Estimates, from a fitted model

For each compound: ML-estimated Debye temperature [K]; ML-estimated formation enthalpy [eV/atom]; ML-estimated volume per atom [Å³]; ML-estimated highest optical phonon frequency [cm⁻¹]
CaCo1.664Ni0.1277Ag0.0783As2 | 272 -0.62 16.99 290
BiS2Ta | 167 -0.87 22.2 400
YZnPb | 254 -0.51 23.7 190
Ge0.9Fe0.1S | 286 -0.34 20.9 360
AgHg2W [#123] | 191 0.25 18.49 190
CaSi3 | 511 -0.29 18.84 420
CuCSO | 249 -0.47 15.94 1700
NdSiAg | 308 -0.61 21.3 290